Estimates, from a fitted model

For each compound: ML-estimated thermal conductivity [W/(m K)]; ML-estimated Debye temperature Θ_D [K]; ML-estimated elastic modulus [gigapascals]
Lu1.84Yb0.16Te3 is 1.19 182 59
Na4Nb9Re6O39 is 2.42 453 175
BaH9C4Cl3 is 1.51 228 16.1
Cu3NbS3.29Se0.71 (P-43m) is 3.02 285 66
HfNiAs is 7.2 309 187
SrMg2(TeSe4)3 (P63/m) is 0.75 183 33.9
KSc2GaF10 is 2.45 422 92
Ba3GaSb3 (P21/c) is 0.88 182 45.4
CrSnTe3 is 1.20 181 41.0
HfRhSb is 9.6 297 179
Ca2Hf1.32Ti0.68O6 is 2.52 537 243
BiBr2CsS is 0.327 131 23.0
dolomite-type SrMg(CO3)2 is 3.32 496 104
Sr4La3ErO10 is 1.12 376 135
SrZnTi2O6 is 2.36 511 217
Ca4ErAl3O10 is 2.14 549 154
Eu2Te0.24S2.76 is 1.37 239 72
Al4Se3 is 2.00 316 69
Ge2SeO3 (P-3m1) is 6.7 286 54
CsLi5Te3 is 1.60 217 33.7
Ho3NiAu9 is 24.4 195 109
Rb8GeS6 is 0.72 171 21.1
Zr0.78Ti0.22CoSb is 11.6 393 199
Pr2MgTiRu2O10 is 1.98 456 177